A fitted model's guesses for real and hypothetical materials:

With ML-r2SCAN, we obtain for the (001) facet of PdGdKS3 (C2/m, #12) an ionization potential (IP) of 3.33 eV. Calculations on Cd7Hg3F20 (C2/m, #12) with ML-r²SCAN+rVV10 yield a G of 27.2 GPa. With ML-r²SCAN+rVV10, we obtain for C11Cl22N2F4 (P21) a mh* of 12.7 m0. With ML-r²SCAN+rVV10 with HSE06 band edges, we obtain for corundum-type Mg4Nb2O9(0001) with a rhombohedral antimony telluride (0001) overlayer a valence band offset ΔEv (positive if lower in Mg4Nb2O9) of 1.53 eV.